Hf4CSc3 [R-3m] by ML-r2SCAN+rVV10 => bulk elastic modulus 96 GPa
Y3MnSb2 [Ibam], one manganese and one yttrium atom with their lattice sites swapped, charge: 0 by ML-r2SCAN+rVV10 => antisite pair formation energy (nearby sites) 2.25 eV
K2BeH4 [Pnma] by ML-r²SCAN => high-frequency dielectric constant 2.60
a-Si18Ga11Se66S5 by ML-r2SCAN+D3 (remark: a learned potential made the glass) => estimated Eg (without band tails) 1.80 eV
CsAgF6 [Fm-3m] by ML-G0W0 with spin-orbit coupling => estimated band gap Eg 5.22 eV
La(SiO3)F [P-62c] by ML-r²SCAN => ε(0) 12.6
Zn4TeSe3 [P-43m], neutral missing Se atom, Se-rich by ML-r2SCAN+rVV10 => formation enthalpy 3.88 eV
amorphous 57SrO–35SiO2–8MgO (mol%) by ML-r²SCAN (remark: a learned potential made the glass) => estimated bandgap with tail states 3.96 eV
Cu2V2S7 [Fdd2], Cu vacancy diffusion, ion charge: 2, path: the easiest by ML-HSE06 on a learned potential's paths => migration barrier Em 0.79 eV
Cs5Bi3Sb2N5(001) [C2/m] by ML-r²SCAN => γ_surf 0.12 J/m2
ZrCu5/aluminum arsenide (001) by ML-r2SCAN with HSE06 band edges (remark: this method failed a lab check) => Schottky barrier to the conduction band 0.72 eV
a-Ni59H41 (density 2.086 g/cm³) by ML-r2SCAN+rVV10 (remark: a learned potential made the glass) => energy of formation 0.14 eV atom⁻¹
single-layer germanium monosulfide contacted by molybdenum (111) by ML-r2SCAN+rVV10 with HSE06 band edges (remark: this method failed a lab check) => Schottky barrier to the conduction band 1.08 eV
Mg5In2(121) [Ibam] by ML-r²SCAN => vacuum work function 3.85 eV
film of Mg0.6Al0.4O1.8 on Si3Ge by ML-r2SCAN with hybrid band edges (remark: a learned potential made the glass; this method failed a lab check) => electron injection barrier 1.94 eV
Zr5Sn9Ge6 [P21] by ML-r²SCAN => estimated band gap Eg 0.00 eV
Mg2B24C [P-4n2], H at an interstitial site by ML-r2SCAN with HSE06 band edges (remark: further charges may be stable) => (+/0) charge transition level above the VBM 2.46 eV
ZrTiSi2Ge2O12(10-11) [P-31m] by ML-r²SCAN => E_vac − E_VBM 7.51 eV
BaLa2CaS5 [P-1] by ML-r²SCAN => average electron effective mass 0.65 mₑ
a-Si0.8La0.14Al0.06O1.01N0.593 by ML-r²SCAN (remark: a learned potential made the glass) => ΔEf -2.28 eV atom⁻¹
NiVO4(112) [C2/c], from the bulk band edges by ML-r2SCAN+U => E_vac − E_VBM 7.78 eV
ScIr on ZnO(0001) by ML-r²SCAN => interfacial energy -1.89 J/m2
ZrMn2V6Cd2Co2P8 [R3] by ML-HSE => estimated band gap Eg 0.06 eV
VBr3 [P-1] by ML-HSE => estimated band gap Eg 2.33 eV
interface of ZnSeTe (Te fraction 0.0625) with HgMgS (Hg fraction 0.0625) on In0.75Al0.25P(110) by ML-HSE06 + SOC (remark: this method failed a lab check) => Ev(ZnSe0.9375Te0.0625) - Ev(Hg0.0625Mg0.9375S) 1.37 eV
vanadium monoboride/InGaAs2 (001) by ML-r²SCAN => interfacial energy 2.09 J/m2
Ca5Ga6O14 [Cmc21], Tm substitutional on Ca by ML-HSE (remark: further charges may be stable; 4f levels left out) => (+/0) charge transition level above the VBM 4.90 eV
C11H7AuIN [P-1] by ML-r2SCAN+rVV10 => E_f 0.09 eV atom⁻¹
RaIn2Cu2Te4 [Pnma] by ML-r²SCAN => ε∞ (r2SCAN) 13.1
single-layer tin diselenide contacted by Td-WTe2 by ML-r2SCAN+rVV10 with HSE06 band edges (remark: this method failed a lab check) => Schottky barrier to the conduction band 0.21 eV
interface of In0.5Al0.5As0.875P0.125 with GaAsSb (Sb fraction 0.5625) on InP(001) by ML-HSE06 + SOC (remark: this method failed a lab check) => Ec(GaAs0.4375Sb0.5625) - Ec(In0.5Al0.5As0.875P0.125) -0.04 eV
film of Al0.8Lu0.2O1.5 on 4H-SiC by ML-r2SCAN with hybrid band edges (remark: a learned potential made the glass; this method failed a lab check) => electron injection barrier 0.86 eV